Machine-learning estimates for materials that may not exist

crystal & functional & remark & work of separation W$_{sep}$ [J m-2] \\
\hline
bilayer LuOCl & ML-r2SCAN+rVV10 & this method failed a lab check & 0.295 \\
bilayer VIrTe4 & ML-r2SCAN+rVV10 & this method failed a lab check & 0.413 \\